Surrogate-model predictions

Q: What does estimated r2SCAN+rVV10 give for K(100) deposited on ZrW<sub>2</sub>(110)?
A: The work of separation is 1.12 J/m².